Estimates, from a fitted model

# ML-estimated energy gap [eV]; ML-estimated thermal conductivity [W/(m K)]; ML-estimated Debye temperature Θ_D [K]
RbVSO2: 2.03 1.76 221
RbRuO2Br: 1.51 1.46 178
cesium hafnium zinc sulfide (Cs2Hf3ZnS8): 2.30 0.86 217
Sb0.74Bi0.26SeI: 1.46 0.65 135
gadolinium cerium oxide (Gd0.01Ce0.99O2): 3.25 10.9 453
Gd4Hg3B12As12S9: 1.37 3.09 264
cesium aluminum tin sulfide (CsAlSn2S6): 2.81 0.80 211
La8In2S15: 2.16 1.20 283
orthorhombic zirconium cadmium nitride (ZrCdN2) [#33]: 2.33 6.9 408
GeS0.7Se0.3: 1.45 1.44 251
Hf0.04Ru0.96S1.9: 1.41 15.3 525
beryllium copper oxide (Be0.16Cu1.84O): 2.19 2.54 251
Cs3SbSe4: 2.21 0.56 112
thallium silver sulfide (TlAgS2): 1.31 1.06 169
trigonal K3Bi1.5Sb0.5Br9 [#164]: 2.43 0.307 134
Cs2DyAg3Te4: 1.55 0.392 143